Formula & Space group & Case & Theory & Remark & Result \\
\hline
Y4Si2O7S3 & I4_1/amd & oxygen-site nitrogen (NO), in the growth that favours it most & ML-r2SCAN with HSE06 band edges & further charges may be stable & formation energy for E_F in the middle of the band gap 0.4 eV \\
Ag2AsSe3 & P2_1/c & vacancy on the arsenic sublattice (VAs), in the growth that favours it most & ML-r2SCAN+rVV10 with HSE06 band edges & further charges may be stable & formation energy for E_F in the middle of the band gap 1.2 eV \\
KAcW2O8 & C2/m & Nb on W's site, in the growth that favours it most & ML-r2SCAN with HSE06 band edges & further charges may be stable & formation energy for E_F in the middle of the band gap 0.7 eV \\
MgSiO3 & C2/c & magnesium-site silver (AgMg), in the growth that favours it most & ML-r2SCAN with HSE06 band edges & further charges may be stable & formation energy for E_F in the middle of the band gap 1.2 eV \\
HfSe2 & P-3m1 & Al on Hf's site, in the growth that favours it most & ML-r2SCAN+rVV10 with HSE06 band edges & further charges may be stable & formation energy for E_F in the middle of the band gap 0.5 eV \\
ordered Mg0.25Cd0.75Te & Amm2 & tellurium-site fluorine (FTe) & an ML model of the study of a defect (r2SCAN+rVV10, against HSE06's band edges) & further charges may be stable & defect formation enthalpy at mid-gap E_F under the growth conditions most favourable to the defect 1.8 eV \\
beta-RbNdMo2O8 & - & neodymium-site zirconium (ZrNd), in the growth that favours it most & ML-r2SCAN with HSE06 band edges & further charges may be stable & formation energy for E_F in the middle of the band gap -0.3 eV \\
CdRh2S4 & Fd-3m & interstitial Cd, in the growth that favours it most & ML-r2SCAN with HSE06 band edges & further charges may be stable & formation energy for E_F in the middle of the band gap 2.9 eV \\
Cu2LuAlTe4 & Pmn2_1 & hydrogen interstitial (H_i) & an ML model of the study of a defect (r2SCAN+rVV10, against HSE06's band edges) & further charges may be stable & defect formation enthalpy at mid-gap E_F under the growth conditions most favourable to the defect 1.1 eV \\
AgBe3AlS5 & P-1 & vacancy on the sulfur sublattice (VS), in the growth that favours it most & ML-r2SCAN with HSE06 band edges & further charges may be stable & formation energy for E_F in the middle of the band gap 2.4 eV \\
CsPO2S & P-1 & hydrogen interstitial (H_i), in the growth that favours it most & ML-r2SCAN with HSE06 band edges & further charges may be stable & formation energy for E_F in the middle of the band gap 1.7 eV \\
Cu3TaTe4 & R3 & copper on the tantalum site (CuTa), in the growth that favours it most & ML-r2SCAN+rVV10 with HSE06 band edges & further charges may be stable & formation energy for E_F in the middle of the band gap 1.0 eV \\
trigonal Rb2GeF6 & - & germanium-site gallium (GaGe), in the growth that favours it most & ML-r2SCAN with HSE06 band edges & further charges may be stable & formation energy for E_F in the middle of the band gap -0.6 eV \\
NaSm3GeS7 & P6_3 & vacancy on the sulfur sublattice (VS), in the growth that favours it most & ML-r2SCAN with HSE06 band edges & further charges may be stable & formation energy for E_F in the middle of the band gap 1.1 eV \\
CuGa2AsS2 & I-4m2 & Sn on S's site, in the growth that favours it most & ML-r2SCAN with HSE06 band edges & further charges may be stable & formation energy for E_F in the middle of the band gap 1.6 eV \\
BaNaLuTe3Se & P2_1/c & sodium-site magnesium (MgNa) & an ML model of the study of a defect (r2SCAN, against HSE06's band edges) & further charges may be stable & defect formation enthalpy at mid-gap E_F under the growth conditions most favourable to the defect 0.6 eV \\
YCuSnSe2S & Cmcm & sulfur-site palladium (PdS), in the growth that favours it most & ML-r2SCAN+rVV10 with HSE06 band edges & further charges may be stable & formation energy for E_F in the middle of the band gap 1.7 eV \\
Zn2SnSiAs4 & I-4 & tin-site indium (InSn), in the growth that favours it most & ML-r2SCAN with HSE06 band edges & further charges may be stable & formation energy for E_F in the middle of the band gap -0.1 eV \\
AgCuCdSiTe4 & I-4 & Tb-on-Ag substitution, in the growth limit that most favours this defect & ML-r2SCAN+rVV10 with HSE06 band edges & further charges may be stable & formation energy for E_F in the middle of the band gap 2.8 eV \\
AgScSe2 & P3m1 & scandium on the silver site (ScAg), in the growth that favours it most & ML-r2SCAN with HSE06 band edges & further charges may be stable & formation energy for E_F in the middle of the band gap 2.0 eV \\
Sc2Hg3Te3Se3 & P-1 & tellurium-site tin (SnTe), in the growth that favours it most & ML-r2SCAN+rVV10 with HSE06 band edges & further charges may be stable & formation energy for E_F in the middle of the band gap 1.6 eV \\
BaSnS2 & C2/c & B on Sn's site & an ML model of the study of a defect (r2SCAN, against HSE06's band edges) & further charges may be stable & defect formation enthalpy at mid-gap E_F under the growth conditions most favourable to the defect 2.1 eV \\
ScAlTe2Se & Pnma & hydrogen interstitial (H_i) & an ML model of the study of a defect (r2SCAN, against HSE06's band edges) & further charges may be stable & defect formation enthalpy at mid-gap E_F under the growth conditions most favourable to the defect 1.5 eV \\
LiSrBO3 & P2_1/c & oxygen-site fluorine (FO), in the growth that favours it most & ML-r2SCAN with HSE06 band edges & further charges may be stable & formation energy for E_F in the middle of the band gap 0.9 eV \\